Learned estimates of DFT results for materials that may not exist.

When the PbTiO3/Ba0.5Pb0.5TiO3 heterojunction on BiYO3(001) is calculated with an ML model of a dielectric-dependent hybrid + SOC (remark: this method failed a lab check), the conduction band offset (second layer relative to the first layer) is -0.07 eV.
When SiO2/HfO2 (amorphous, oxide dipole layer with Ac/V = 75/25) is calculated with ML-DFT-r2SCAN (remark: a learned potential made the glass; this method failed a lab check; the HfO2 is largely crystalline), the shift in threshold voltage is -0.511 V.
We ran ML-DFT-r2SCAN on SrLa2Mg in P4mm, tetragonal and found that its bulk modulus is 21.8 GPa.
We ran ML-r²SCAN+U on Ca5Y4Cu6P10O45 in Pc, monoclinic and found that its estimated band gap Eg is 0.38 eV.
When B0.42Si0.39Y0.19O1.7 glass is calculated with ML-r²SCAN with HSE06's shift (remark: a learned potential made the glass; this method failed a lab check), the estimated Tauc gap is 6.79 eV.
When the Mg2Er/GaP(001) metal-semiconductor junction is calculated with ML-r²SCAN with HSE06 band edges (remark: this method failed a lab check; 4f levels left out), the electron injection barrier is 0.85 eV.
We ran ML-DFT-HSE06 on Ba4TcO6 in P4/mmm and found that its estimated band gap Eg is 2.47 eV.
We ran ML-r²SCAN+rVV10 on the (31-42) La3YSe6 surface in R-3, rhombohedral and found that its surface energy γ is 0.69 J/m^2.
We ran ML-DFT-r2SCAN on AuGaS2 in I-42d, tetragonal and found that its estimated band gap Eg is 0.45 eV.
When hexagonal ZnO(11-20) on trigonal Sm2O2Se(01-11) is calculated with ML-r²SCAN+rVV10 (remark: this method failed a lab check), the work of separation per unit area is 1.34 J/m^2.
When OsPt4 in R-3m is calculated with ML-DFT-r2SCAN, the estimated band gap Eg is 0.00 eV.
We ran ML-r²SCANh on Sr3V2O8 in P-1, triclinic (remark: without LO-TO splitting) and found that its highest-frequency Γ mode without LO–TO splitting is 917 cm⁻¹.